Values estimated by a neural network (not calculations)

With ML-r2SCAN+rVV10, we obtain for PuSrRb<sub>2</sub>O<sub>4</sub> in P2/m, No. 10 an effective mass of a hole (m*<sub>h</sub>) of 5.3 m_0.
With ML-r2SCAN, we obtain for a LaNa<sub>5</sub>O<sub>4</sub>(011) slab in Pmmn, No. 59 a valence band maximum below the vacuum level of 3.04 eV.
Calculations on a-As<sub>26</sub>Te<sub>62</sub>Se<sub>12</sub> with ML-r2SCAN+rVV10 (remark: a learned potential made the glass) yield a mass density (ρ) of 5.37 g/cm3.
Calculations on Mo<sub>2</sub>SrO<sub>7</sub> in C2, No. 5 with ML-r2SCAN yield a modulus of elasticity in shear of 14.9 GPa.
With ML-r2SCAN+rVV10, we obtain for Ba<sub>2</sub>Nb<sub>5</sub>O<sub>9</sub>(001) grown on Li<sub>2</sub>ZrF<sub>6</sub>(10-11) (remark: this method failed a lab check) a work of separation (WoS) of 0.81 J/m².
Calculations on I41/amd YSi2(001) on C2/m CuAl(11-2) with ML-r2SCAN+rVV10 (remark: this method failed a lab check) yield a work of separation (WoS) of 2.31 J/m².
Calculations on YB<sub>10</sub>H<sub>7</sub>O<sub>20</sub> in P-1, No. 2 with ML-r2SCAN yield an effective mass of a hole (m*<sub>h</sub>) of 12.5 m_0.
With ML-r2SCAN+rVV10 with HSE06 band edges, we obtain for the CuPd(110)–AlF<sub>3</sub>(01−12) (rhombohedral trifluoride type) interface an n-SBH of 2.16 eV.
Calculations on the β-AlInO<sub>3</sub>–β-Al<sub>1.25</sub>In<sub>0.25</sub>Ga<sub>0.5</sub>O<sub>3</sub> heterointerface grown on β-Al<sub>1.5</sub>In<sub>0.25</sub>Ga<sub>0.25</sub>O<sub>3</sub>(−201) with an ML model of a dielectric-dependent hybrid+SOC (remark: this method failed a lab check) yield an electron barrier from the first layer into the second layer of 0.50 eV.
With an ML model of the study of a defect (r2SCAN, against HSE06's band edges), we obtain for interstitial H in Ca5GeTe6 in P-3m1 (remark: further charges may be stable) a defect formation energy (DFE) with E<sub>F</sub> at the center of the band gap, under defect-favoring growth conditions of 1.80 eV.
With ML-r2SCAN with hybrid band edges, we obtain for the GaN/a-Zr<sub>0.6</sub>Ge<sub>0.4</sub>O<sub>2</sub> interface (remark: a learned potential made the glass; this method failed a lab check) a CBO (barrier for electrons) of 1.58 eV.
With ML-r2SCAN+rVV10, we obtain for CaZn<sub>2</sub>As<sub>2</sub>(0001) grown on ThO<sub>2</sub>(111), lattice match 2 (remark: this method failed a lab check) a work of separation (WoS) of 0.77 J/m².
Calculations on TiIr<sub>3</sub>(100) grown on BeO(10-10) with ML-r2SCAN+rVV10 (remark: this method failed a lab check) yield a work of separation (WoS) of 1.49 J/m².
Calculations on the (110) surface of RhSF in P2/m (from the bulk band edges) with ML-r2SCAN yield a valence band maximum below the vacuum level of 5.88 eV.
With ML-RPBE, we obtain for a GaY<sub>7</sub>O<sub>12</sub>(21-31) slab in R-3, No. 148 a DFT-RPBE adsorption energy E<sub>ads</sub> of H of -0.40 eV.
With ML-r2SCAN+rVV10, we obtain for a (0 1 0) slab of Cs$_{2}$Te$_{2}$Zn in Ibam, orthorhombic (from the bulk band edges) a valence band maximum below the vacuum level of 3.55 eV.
With ML-r2SCAN, we obtain for a La<sub>2</sub>Ti<sub>3</sub>N<sub>6</sub>(010) slab in C2/m, No. 12 (from the bulk band edges) a valence band maximum below the vacuum level of 3.41 eV.
Calculations on a Co<sub>i</sub> center in 2H-CoCuO<sub>2</sub> (growth conditions giving the lowest defect formation energy) with ML-r2SCAN with HSE06 band edges (remark: further charges may be stable) yield a defect formation energy at mid-gap of 4.60 eV.
Calculations on Cd<sub>2</sub>Au<sub>4</sub>Ca in I4/mmm, No. 139 with ML-PBEsol+SOC yield a room-temperature resistivity of 13.5 μΩ-cm.
Calculations on the SrS<sub>2</sub>(112)/BaI<sub>2</sub>(001) heterojunction, lattice match 2 with ML-r2SCAN+rVV10 with HSE06 band edges yield a hole barrier from the film into the substrate of 1.44 eV.
With ML-r2SCAN with HSE06 band edges, we obtain for an Al<sub>Ge</sub> center in GaSr<sub>2</sub>GeN in P2<sub>1</sub>/m, No. 11 (remark: further charges may be stable) a (0/−1) level relative to the valence band maximum of 0.13 eV.
Calculations on PbGa<sub>2</sub>Te in I-42d, No. 122 with ML-r2SCAN+rVV10 yield a bulk modulus K of 42.9 GPa.
Calculations on Ag<sub>2</sub>GeOS<sub>2</sub> in Cmc2<sub>1</sub>, No. 36 with ML-r2SCAN yield an estimated energy gap of 0.85 eV.
Calculations on sodium hydrazinidoborane in P2<sub>1</sub>/c, No. 14 with ML-r2SCAN yield a static relative permittivity of 4.54.